{"formula": "BaTi₀.₅Ge₀.₅O₃/SrHfO₃ heterojunction grown on SrZrO₃(001)", "xc": "an ML model of a dielectric-dependent hybrid+SOC", "remark": "this method failed a lab check", "hole barrier from the first layer into the second layer [eV]": 0.73}
{"formula": "β-Al₀.₇₅In₀.₅Ga₀.₇₅O₃/β-(Al₀.₃₇₅Ga₀.₆₂₅)₂O₃ heterojunction grown on β-Al₀.₅Ga₁.₅O₃(001)", "xc": "an ML model of a dielectric-dependent hybrid+SOC", "remark": "this method failed a lab check", "hole barrier from the first layer into the second layer [eV]": 0.25}